Source of all values: a machine-learned model estimating the named method's output, not calculations or measurements. Some random noise has been added.

Evaluating the association energy (energy released on pairing, with all species neutral) for an extra W atom between lattice sites in the first coordination shell of Co occupying one Si site in Si with estimated HSE06 gives 2.82 eV.
For a complex of B substituting for Ge and C occupying one Ge site at nearest-neighbour separation in Ge (Fd-3m), the pair stabilization energy (energy saved by combining two neutral defects into a neutral complex) expected from estimated HSE06 is -0.3 eV.
The table lists the estimated HSE06 overall cluster binding energy (all species neutral, positive when more stable than the fully separated parts) for a single In3MgV defect in silicon as about 7.0 eV.
This section concerns one Ag atom in an interstitial position as a nearest neighbour of the B-on-Ge substitution in germanium, whose neutral complex binding energy in estimated HSE06 is 0.85 eV.
